compound	space group	system	functional	result
Ni2CaSi2	I4/mmm	(103)-oriented surface	ML-RPBE	RPBE ΔE_ads(*O) -1.27 eV
PtRh2Y4	R-3m	(10-14)-oriented surface	an ML model of the study of adsorption in HSE06+D4 (starting from r2SCAN+rVV10's structures)	adsorption energy of sulfur from HSE06 with the D4 dispersion correction -3.16 eV
NH4V3O8	P2_1/m	(011)-oriented surface	an ML model of the study of adsorption in HSE06 (starting from r2SCAN's structures)	energy of adsorption of CO from the Heyd–Scuseria–Ernzerhof (HSE06) functional -0.27 eV
V2B5	I-4	(110)-oriented surface	ML-RPBE	RPBE ΔE_ads(*N) -0.79 eV
Ga4CuRhY2	Amm2	(010)-oriented surface	ML-RPBE	RPBE ΔE_ads(*H) -0.31 eV
LuVO4	C2/m	(110) surface	ML-RPBE	RPBE E_ad(NH3) -0.77 eV
Ni4YK2P4	P4/nmm	(100)-oriented surface	ML-r2SCAN meta-GGA	O adsorption energy (r2SCAN) -1.18 eV
TmRh15Zn4	P4/mmm	(115) surface	ML-BEEF-vdW, on RPBE's structures	ΔE_ads of O* (DFT, BEEF-vdW) -0.17 eV
GaFeNi2	Fm-3m	(110)-oriented surface	ML-RPBE	RPBE ΔE_ads(*H) -0.52 eV
Cd3Pd2Ga	I41/amd	(001) surface	ML-RPBE	RPBE ΔE_ads(*N) 1.75 eV
AlGa2Sr6	Immm	(123)-oriented surface	ML-RPBE	RPBE ΔE_ads(*H) -0.61 eV
Nb2TaC2	Pmm2	(001)-oriented surface	ML-BEEF-vdW, on RPBE's structures	ΔE_ads of H* (DFT, BEEF-vdW) -0.74 eV
PbAgPr	P6_3mc	(10-10)-oriented surface	an ML model of the study of adsorption in HSE06+D4 (starting from r2SCAN's structures)	adsorption energy of hydrogen from HSE06 with the D4 dispersion correction -0.66 eV
C22H16N6O10Zn	P-1	(212)-oriented surface	ML-r2SCAN meta-GGA	energy of adsorption of CH3 (r²SCAN meta-GGA) 0.84 eV
AgK2P	Cmcm	(100)-oriented surface	ML-RPBE	RPBE ΔE_ads(*Cl) -1.60 eV
Co5Al6	Immm	(103) surface	ML-RPBE	RPBE ΔE_ads(*N) -0.57 eV
NbRbO3	Pnnm	(210)-oriented surface	ML-r2SCAN meta-GGA	H adsorption energy (r2SCAN) 0.58 eV
Pt3MnNi4	P4mm	(102)-oriented surface	ML-RPBE	RPBE ΔE_ads(*O) 0.07 eV
W2LaSi2C	P4/mmm	(102)-oriented surface	ML-RPBE	RPBE ΔE_ads(*H) -0.64 eV
Rh3TlO6	Cmmm	(021)-oriented surface	ML-RPBE	RPBE E_ad(CO) -1.58 eV
ZrPbO3	C2/m	(201)-oriented surface	ML-RPBE	RPBE ΔE_ads(*C) 4.77 eV
Y3ZrSb2	I4mm	(211)-oriented surface	an ML model of the study of adsorption in HSE06 (starting from r2SCAN's structures)	energy of adsorption of CO from the Heyd–Scuseria–Ernzerhof (HSE06) functional -3.13 eV
In20Ag5Rh5BaNa	Cm	(101)-oriented surface	an ML model of the study of adsorption in HSE06 (starting from r2SCAN's structures)	energy of adsorption of OH from the Heyd–Scuseria–Ernzerhof (HSE06) functional -0.51 eV
Cu4Ti3Ge4	Immm	(121)-oriented surface	ML-RPBE	RPBE ΔE_ads(*H) -0.29 eV